Machine-learning estimates, not calculations

## film of tetragonal copper gallium diselenide (110) on tetragonal zinc germanium arsenide (110)
ML-predicted r2SCAN+rVV10 results
work of interfacial separation: 1.36 J/m2

## film of fluorite-type PtIn2(110) on ferroelectric orthorhombic zirconia(110)
ML-predicted r2SCAN+rVV10 results
remark: this method failed a lab check: work of separation
work of interfacial separation: 0.94 J/m2

## film of orthorhombic zirconium monosilicide (010) on NaCl-type erbium arsenide (100)
ML-predicted r2SCAN+rVV10 results
work of interfacial separation: 1.38 J/m2

## film of A15 Nb3Au(100) on CrB-type nickel monoboride (010)
ML-predicted r2SCAN+rVV10 results
work of interfacial separation: 3.55 J/m2

## R-3m KYS2(10-14) on Pnma SrZrO3(101)
ML-predicted r2SCAN+rVV10 results
work of interfacial separation: 1.57 J/m2

## film of tetragonal iron platinum (100) on cubic lithium selenide (111)
ML-predicted r2SCAN+rVV10 results
remark: this method failed a lab check: work of separation
work of interfacial separation: 1.53 J/m2

## P31c Ge3N4(10-10) on F-43m BeS(110)
ML-predicted r2SCAN+rVV10 results
work of interfacial separation: 1.19 J/m2

## lanthanum aluminate (10−10) (rhombohedral perovskite structure) with a cerium(111) overlayer
ML-predicted r2SCAN+rVV10 results
remark: this method failed a lab check: a work of adhesion's change between two substrates
work of separation (WoS): 1.95 J/m2

## film of cubic LaNi2(111) on hexagonal titanium(0001)
ML-predicted r2SCAN+rVV10 results
work of interfacial separation: 2.86 J/m2

## film of cubic YZn(100) on CsCl-type YbIn(100)
ML-predicted r2SCAN+rVV10 results
work of interfacial separation: 2.48 J/m2

## film of rhombohedral LiPb(10-11) on orthorhombic yttrium monosilicide (010)
ML-predicted r2SCAN+rVV10 results
work of interfacial separation: 1.43 J/m2

## film of B2 YAg(110) on rhombohedral LiPb(11-20)
ML-predicted r2SCAN+rVV10 results
work of interfacial separation: 1.71 J/m2

## film of tetragonal magnesium hydride (100) on cubic boron nitride (110)
ML-predicted r2SCAN+rVV10 results
work of interfacial separation: 1.93 J/m2

## film of cubic LuRh2(110) on bcc chromium(100)
ML-predicted r2SCAN+rVV10 results
work of interfacial separation: 4.07 J/m2

## C2/m Nb6C5(11-1) on P21/m HfTe3(001)
ML-predicted r2SCAN+rVV10 results
work of interfacial separation: 1.8 J/m2

## film of orthorhombic divanadium carbide (010) on fluorite-type PtIn2(111)
ML-predicted r2SCAN+rVV10 results
work of interfacial separation: 2.46 J/m2

## film of β-MoTe2(001) on zircon-type terbium phosphate (100)
ML-predicted r2SCAN+rVV10 results
remark: this method failed a lab check: work of separation
work of interfacial separation: 0.32 J/m2

## film of B2 TbMg(100) on cubic TbHg(100)
ML-predicted r2SCAN+rVV10 results
work of interfacial separation: 3.15 J/m2

## film of cubic ruthenium aluminide (100) on pyrochlore calcium pyrotantalate (100)
ML-predicted r2SCAN+rVV10 results
remark: this method failed a lab check: work of separation
work of interfacial separation: 1.41 J/m2

## film of hexagonal dysprosium(0001) on α-Ti3AlC2(0001)
ML-predicted r2SCAN+rVV10 results
work of interfacial separation: 3.14 J/m2

## film of A15 Nb3Te(110) on hexagonal yttrium diboride (10-11)
ML-predicted r2SCAN+rVV10 results
work of interfacial separation: 3.82 J/m2

## Fm-3m ZrN(100) on R3m NiS(11-20)
ML-predicted r2SCAN+rVV10 results
work of interfacial separation: 2.16 J/m2

## film of tetragonal BaNb4O6(100) on α-Pt2Si(112)
ML-predicted r2SCAN+rVV10 results
work of interfacial separation: 2.98 J/m2

## film of orthorhombic palladium tetrafluoride (010) on orthorhombic aluminum tantalate (010)
ML-predicted r2SCAN+rVV10 results
work of interfacial separation: 1.13 J/m2

## film of tetragonal pentamolybdenum trisilicide (110) on scheelite-type SrZnF4(112)
ML-predicted r2SCAN+rVV10 results
remark: this method failed a lab check: work of separation
work of interfacial separation: 1.29 J/m2

## P6/mmm AlB2(10-12) on Pm-3m NiAl(110)
ML-predicted r2SCAN+rVV10 results
work of interfacial separation: 2.68 J/m2

## film of cubic lanthanum antimonide (100) on cubic LuPd(110)
ML-predicted r2SCAN+rVV10 results
work of interfacial separation: 1.51 J/m2

## film of CaCu5-type ThIr5(0001) on hexagonal praseodymium bromide (10-10)
ML-predicted r2SCAN+rVV10 results
remark: this method failed a lab check: work of separation
work of interfacial separation: 0.78 J/m2

## film of monoclinic Pt3Si(110) on tetragonal titanium diantimonide (112)
ML-predicted r2SCAN+rVV10 results
work of interfacial separation: 2.57 J/m2

## film of hexagonal LaCu2(0001) on tetragonal TiGa3(001)
ML-predicted r2SCAN+rVV10 results
work of interfacial separation: 2.76 J/m2

## film of tetragonal praseodymium oxyiodide (001) on trigonal tellurium(10-10)
ML-predicted r2SCAN+rVV10 results
work of interfacial separation: 0.19 J/m2

## film of cubic hafnium nitride (100) on orthorhombic Y3TaO7(010)
ML-predicted r2SCAN+rVV10 results
remark: this method failed a lab check: work of separation
work of interfacial separation: 1.32 J/m2